* rhombohedral BiMg$_2$AsO$_6$ (space group R3): ML-r2SCAN absolute value of the hydrostatic piezoelectric charge coefficient 4.68 pC/N
* Ca20Mg2Co3O25 (space group I-4): ML-r2SCAN absolute value of the hydrostatic piezoelectric charge coefficient 0.15 pC/N